Estimates, from a fitted model

For each compound: ML-estimated band-gap energy [electron-volts]; ML-estimated formation enthalpy [eV/atom]; ML-estimated modulus of rigidity [GPa]
BaGeTe3, 0.61, -0.89, 11
Rb1.54Cu0.6Ti7.4O16, 2.43, -3.10, 57
Zn0.06Mn0.94I2, 4.16, -0.79, 9
HCaN, 3.26, -0.86, 32
Ga4Sn0.93Ge0.07S7, 3.16, -0.83, 20
Hg3Sb2Se2Cl12, 3.01, -0.76, 7.6
CdSiAg2Te4, 1.43, -0.21, 15
TbIn3Se6, 1.00, -1.01, 21
Tl1.77Ag0.23Hg3S4, 1.91, -0.27, 11
Cs4FeS3, 2.10, -1.21, 7.7
Be0.4Zn0.6O (P6_3mc), 4.66, -2.32, 72
CsCd2BO3F2, 4.40, -2.24, 16
GaAu3O6, 1.95, -0.56, 48
Cd0.36Ca0.64O, 3.98, -2.57, 66
Nd0.99Pr0.01PO4, 7.67, -3.41, 61
K2GeAu2S4, 2.89, -0.73, 9